At the ML-r2SCAN with HSE06's shift level, amorphous Te0.5Sb0.22Ga0.2Co0.08 (remark: a learned potential made the glass; this method failed a lab check) shows an estimated Tauc-plot optical bandgap of 0.81 eV.

At the ML-r2SCAN with HSE06's shift level, amorphous Se0.67Ta0.25In0.08 (remark: a learned potential made the glass; this method failed a lab check) shows an estimated Tauc-plot optical bandgap of 1.83 eV.

At the ML-r2SCAN with HSE06's shift level, amorphous Te0.49Sn0.3Ga0.21 (remark: a learned potential made the glass; this method failed a lab check) shows an estimated Tauc-plot optical bandgap of 0.58 eV.

At the ML-r2SCAN with HSE06's shift level, amorphous silicon hafnium oxynitride (Hf/(Si+Hf) = 0.42, N/(N+O) = 0.11) (remark: a learned potential made the glass; this method failed a lab check) shows an estimated Tauc-plot optical bandgap of 5.07 eV.

According to ML-r2SCAN with HSE06's shift, amorphous Te0.91Ge0.05Se0.04 (remark: a learned potential made the glass; this method failed a lab check) has an estimated Tauc-plot optical bandgap of 0.50 eV.

According to ML-r2SCAN with HSE06's shift, amorphous Te0.64Ga0.19Ge0.17 (remark: a learned potential made the glass; this method failed a lab check) has an estimated Tauc-plot optical bandgap of 0.66 eV.

According to ML-r2SCAN with HSE06's shift, amorphous Zr0.55Si0.4As0.05 (remark: a learned potential made the glass; this method failed a lab check) has an estimated Tauc-plot optical bandgap of 2.93 eV.

According to ML-r2SCAN with HSE06's shift, amorphous S0.89As0.11 (remark: a learned potential made the glass; this method failed a lab check) has an estimated Tauc-plot optical bandgap of 2.39 eV.

At the ML-r2SCAN with HSE06's shift level, amorphous zinc hafnium phosphorus oxynitride (Hf/(Zn+Hf+P) = 0.39, P/(Zn+Hf+P) = 0.04, N/(N+O) = 0.3) (remark: a learned potential made the glass; this method failed a lab check) shows an estimated Tauc-plot optical bandgap of 3.19 eV.

At the ML-r2SCAN with HSE06's shift level, amorphous Se0.64Si0.19In0.17 (remark: a learned potential made the glass; this method failed a lab check) shows an estimated Tauc-plot optical bandgap of 1.85 eV.

According to ML-r2SCAN with HSE06's shift, amorphous silicon aluminum oxynitride (Al/(Si+Al) = 0.07, N/(N+O) = 0.3) (remark: a learned potential made the glass; this method failed a lab check) has an estimated Tauc-plot optical bandgap of 5.59 eV.

According to ML-r2SCAN with HSE06's shift, amorphous Te0.38Ga0.36In0.26 (remark: a learned potential made the glass; this method failed a lab check) has an estimated Tauc-plot optical bandgap of 0.49 eV.

According to ML-r2SCAN with HSE06's shift, amorphous Ge0.72Si0.28 (remark: a learned potential made the glass; this method failed a lab check) has an estimated Tauc-plot optical bandgap of 0.79 eV.

At the ML-r2SCAN with HSE06's shift level, amorphous silicon strontium boron oxynitride (Sr/(Si+Sr+B) = 0.23, B/(Si+Sr+B) = 0.08, N/(N+O) = 0.31) (remark: a learned potential made the glass; this method failed a lab check) shows an estimated Tauc-plot optical bandgap of 5.29 eV.

At the ML-r2SCAN with HSE06's shift level, amorphous Al0.41Ca0.33K0.17Si0.09O1.21 (remark: a learned potential made the glass; this method failed a lab check) shows an estimated Tauc-plot optical bandgap of 5.21 eV.

According to ML-r2SCAN with HSE06's shift, amorphous Zr66Al19Si15 oxynitride with 13% N (remark: a learned potential made the glass; this method failed a lab check) has an estimated Tauc-plot optical bandgap of 4.20 eV.

At the ML-r2SCAN with HSE06's shift level, amorphous Ti0.4Mg0.33Si0.27O1.67 (remark: a learned potential made the glass; this method failed a lab check) shows an estimated Tauc-plot optical bandgap of 4.41 eV.

At the ML-r2SCAN with HSE06's shift level, amorphous Al0.47Nb0.29Hf0.24O1.91 (remark: a learned potential made the glass; this method failed a lab check) shows an estimated Tauc-plot optical bandgap of 4.41 eV.

According to ML-r2SCAN with HSE06's shift, amorphous Ta0.71Zr0.15Y0.07Si0.07O2.32 (remark: a learned potential made the glass; this method failed a lab check) has an estimated Tauc-plot optical bandgap of 4.77 eV.

According to ML-r2SCAN with HSE06's shift, amorphous Sn0.77Al0.12Zn0.11O1.83 (remark: a learned potential made the glass; this method failed a lab check) has an estimated Tauc-plot optical bandgap of 2.35 eV.

According to ML-r2SCAN with HSE06's shift, amorphous Zr0.71Sr0.15Si0.14O1.85 (remark: a learned potential made the glass; this method failed a lab check) has an estimated Tauc-plot optical bandgap of 5.29 eV.

At the ML-r2SCAN with HSE06's shift level, amorphous Ta0.51Si0.24Ti0.15P0.1O2.3 (remark: a learned potential made the glass; this method failed a lab check) shows an estimated Tauc-plot optical bandgap of 4.55 eV.

According to ML-r2SCAN with HSE06's shift, amorphous Si0.43Al0.26Zn0.16B0.15O1.64 (remark: a learned potential made the glass; this method failed a lab check) has an estimated Tauc-plot optical bandgap of 5.32 eV.

According to ML-r2SCAN with HSE06's shift, In0.85P0.15 glass (remark: a learned potential made the glass; this method failed a lab check) has an estimated Tauc-plot optical bandgap of 0.80 eV.